Properties predicted by machine learning.

We ran ML-HSE06 + spin-orbit coupling on the HgCdSe (Hg content 62.5%)/In0.875Ga0.125As0.9375P0.0625 interface, strained to GaSb (001) (remark: this method failed a lab check) and found that its conduction-band edge of In0.875Ga0.125As0.9375P0.0625 above that of Hg0.625Cd0.375Se is 0.33 eV.
We ran ML-HSE06 + spin-orbit coupling on GaAs/In0.375Al0.5625Ga0.0625As on In0.25Al0.75As(001) (remark: this method failed a lab check) and found that its conduction-band edge of In0.375Al0.5625Ga0.0625As above that of GaAs is 0.29 eV.
When the CdMgS (Cd content 37.5%)/GaAsP (P content 6.25%) interface, strained to AlSb (110) is calculated with ML-HSE06 + spin-orbit coupling (remark: this method failed a lab check), the conduction-band edge of GaAs0.9375P0.0625 above that of Cd0.375Mg0.625S is -0.71 eV.
We ran ML-HSE06 + spin-orbit coupling on the InGaAs (In content 75%)/AlGaAs (Al content 25%) interface, strained to Ge (110) (remark: this method failed a lab check) and found that its conduction-band edge of Al0.25Ga0.75As above that of In0.75Ga0.25As is 0.64 eV.
When the InGaP (In content 12.5%)/In0.0625Al0.125Ga0.8125P0.875Sb0.125 interface, strained to GaAs (110) is calculated with ML-HSE06 + spin-orbit coupling (remark: this method failed a lab check), the conduction-band edge of In0.0625Al0.125Ga0.8125P0.875Sb0.125 above that of In0.125Ga0.875P is 0.07 eV.
When Mg0.375Cd0.125Zn0.5O/In0.125Ga0.875N on AlN(0001) is calculated with ML-HSE06 + spin-orbit coupling (remark: this method failed a lab check), the conduction-band edge of In0.125Ga0.875N above that of Mg0.375Cd0.125Zn0.5O is -0.16 eV.
We ran ML-HSE06 + spin-orbit coupling on In0.9375Al0.0625As/In0.75Al0.0625Ga0.1875As0.8125Sb0.1875 on InP(110) (remark: this method failed a lab check) and found that its conduction-band edge of In0.75Al0.0625Ga0.1875As0.8125Sb0.1875 above that of In0.9375Al0.0625As is 0.08 eV.
When the GaAsP (P content 56.25%)/InAlAs (In content 50%) interface, strained to GaP (001) is calculated with ML-HSE06 + spin-orbit coupling (remark: this method failed a lab check), the conduction-band edge of In0.5Al0.5As above that of GaAs0.4375P0.5625 is -0.45 eV.
We ran ML-HSE06 + spin-orbit coupling on GaP0.375Sb0.625/In0.375Ga0.625P on GaAs(001) (remark: this method failed a lab check) and found that its conduction-band edge of In0.375Ga0.625P above that of GaP0.375Sb0.625 is -0.04 eV.
We ran ML-HSE06 + spin-orbit coupling on Ge/Si0.96875Ge0.03125 on Al0.875Ga0.125As(110) (remark: this method failed a lab check) and found that its conduction-band edge of Si0.96875Ge0.03125 above that of Ge is -0.43 eV.
When the CdZnO (Cd content 12.5%)/Mg0.0625Cd0.125Zn0.8125O interface, strained to GaN (0001) is calculated with ML-HSE06 + spin-orbit coupling (remark: this method failed a lab check), the conduction-band edge of Mg0.0625Cd0.125Zn0.8125O above that of Cd0.125Zn0.875O is 0.09 eV.
We ran ML-HSE06 + spin-orbit coupling on the ZnCdSe (Zn content 37.5%)/Al0.875Ga0.125As0.9375Sb0.0625 interface, strained to AlSb (001) (remark: this method failed a lab check) and found that its conduction-band edge of Al0.875Ga0.125As0.9375Sb0.0625 above that of Zn0.375Cd0.625Se is 0.47 eV.
When the InGaAs (In content 68.75%)/lead interface, strained to InP (001) is calculated with ML-HSE06 + spin-orbit coupling (remark: this method failed a lab check), the conduction-band edge of Pb above that of In0.6875Ga0.3125As is 0.63 eV.
When the SiGe (Ge content 25%)/SiGe (Ge content 34.375%) interface, strained to Ge (001) is calculated with ML-HSE06 + spin-orbit coupling (remark: this method failed a lab check), the conduction-band edge of Si0.65625Ge0.34375 above that of Si0.75Ge0.25 is 0.09 eV.
We ran ML-HSE06 + spin-orbit coupling on the zinc selenide/SiGe (Ge content 65.625%) interface, strained to Ge (110) (remark: this method failed a lab check) and found that its conduction-band edge of Si0.34375Ge0.65625 above that of ZnSe is -0.07 eV.
When the Al0.1875Ga0.8125As0.875P0.125/In0.5625Ga0.4375As0.8125Sb0.1875 interface, strained to In0.625Al0.375As (001) is calculated with ML-HSE06 + spin-orbit coupling (remark: this method failed a lab check), the conduction-band edge of In0.5625Ga0.4375As0.8125Sb0.1875 above that of Al0.1875Ga0.8125As0.875P0.125 is -0.38 eV.
We ran ML-HSE06 + spin-orbit coupling on the Cd0.4375Mg0.5625S0.25Se0.75/InAlAs (In content 50%) interface, strained to InP (001) (remark: this method failed a lab check) and found that its conduction-band edge of In0.5Al0.5As above that of Cd0.4375Mg0.5625S0.25Se0.75 is 0.06 eV.
When the germanium/AlAsP (P content 6.25%) interface, strained to Ge (001) is calculated with ML-HSE06 + spin-orbit coupling (remark: this method failed a lab check), the conduction-band edge of AlAs0.9375P0.0625 above that of Ge is -0.06 eV.
We ran ML-HSE06 + spin-orbit coupling on the GaAsP (P content 62.5%)/InAlP (In content 12.5%) interface, strained to InP (001) (remark: this method failed a lab check) and found that its conduction-band edge of In0.125Al0.875P above that of GaAs0.375P0.625 is -0.09 eV.
When the SiGe (Ge content 34.375%)/SiGe (Ge content 40.625%) interface, strained to Si0.5Ge0.5 (110) is calculated with ML-HSE06 + spin-orbit coupling (remark: this method failed a lab check), the conduction-band edge of Si0.59375Ge0.40625 above that of Si0.65625Ge0.34375 is 0.03 eV.
We ran ML-HSE06 + spin-orbit coupling on the InAsP (P content 25%)/In0.625Al0.375As0.375Sb0.625 interface, strained to GaAs (001) (remark: this method failed a lab check) and found that its conduction-band edge of In0.625Al0.375As0.375Sb0.625 above that of InAs0.75P0.25 is 0.46 eV.
We ran ML-HSE06 + spin-orbit coupling on the In0.375Al0.0625Ga0.5625P/AlGaAs (Al content 31.25%) interface, strained to In0.375Ga0.625P (001) (remark: this method failed a lab check) and found that its conduction-band edge of Al0.3125Ga0.6875As above that of In0.375Al0.0625Ga0.5625P is -0.01 eV.
We ran ML-HSE06 + spin-orbit coupling on GaAs0.3125Sb0.6875/GaAs0.875P0.125 on InP(001) (remark: this method failed a lab check) and found that its conduction-band edge of GaAs0.875P0.125 above that of GaAs0.3125Sb0.6875 is -0.29 eV.
When the indium arsenide/In0.9375Ga0.0625As0.375P0.625 interface, strained to InP (001) is calculated with ML-HSE06 + spin-orbit coupling (remark: this method failed a lab check), the conduction-band edge of In0.9375Ga0.0625As0.375P0.625 above that of InAs is 0.30 eV.
When the AlGaAs (Al content 18.75%)/In0.375Ga0.625As0.5625P0.4375 interface, strained to Al0.0625Ga0.9375P (001) is calculated with ML-HSE06 + spin-orbit coupling (remark: this method failed a lab check), the conduction-band edge of In0.375Ga0.625As0.5625P0.4375 above that of Al0.1875Ga0.8125As is -0.20 eV.
When Al0.5625Ga0.4375As/Si0.125Ge0.875 on Al0.5Ga0.5As(001) is calculated with ML-HSE06 + spin-orbit coupling (remark: this method failed a lab check), the conduction-band edge of Si0.125Ge0.875 above that of Al0.5625Ga0.4375As is -0.26 eV.
We ran ML-HSE06 + spin-orbit coupling on the AlGaAs (Al content 68.75%)/In0.1875Al0.3125Ga0.5As interface, strained to GaAs (001) (remark: this method failed a lab check) and found that its conduction-band edge of In0.1875Al0.3125Ga0.5As above that of Al0.6875Ga0.3125As is -0.13 eV.
When Al0.875Ga0.125As0.1875P0.8125/InP on InP(001) is calculated with ML-HSE06 + spin-orbit coupling (remark: this method failed a lab check), the conduction-band edge of InP above that of Al0.875Ga0.125As0.1875P0.8125 is -0.04 eV.
When the aluminum arsenide/Al0.9375Ga0.0625As0.1875Sb0.8125 interface, strained to In0.375Al0.625As (001) is calculated with ML-HSE06 + spin-orbit coupling (remark: this method failed a lab check), the conduction-band edge of Al0.9375Ga0.0625As0.1875Sb0.8125 above that of AlAs is 0.23 eV.
We ran ML-HSE06 + spin-orbit coupling on MgS/ZnS0.4375Te0.5625 on GaAs(110) (remark: this method failed a lab check) and found that its conduction-band edge of ZnS0.4375Te0.5625 above that of MgS is -0.20 eV.
We ran ML-HSE06 + spin-orbit coupling on the AlAsP (P content 18.75%)/GaAsSb (Sb content 75%) interface, strained to GaSb (001) (remark: this method failed a lab check) and found that its conduction-band edge of GaAs0.25Sb0.75 above that of AlAs0.8125P0.1875 is 0.00 eV.
We ran ML-HSE06 + spin-orbit coupling on Hg0.4375Cd0.5625Se/Hg0.4375Cd0.5625S0.625Se0.375 on Zn0.125Cd0.875Se(001) (remark: this method failed a lab check) and found that its conduction-band edge of Hg0.4375Cd0.5625S0.625Se0.375 above that of Hg0.4375Cd0.5625Se is 0.10 eV.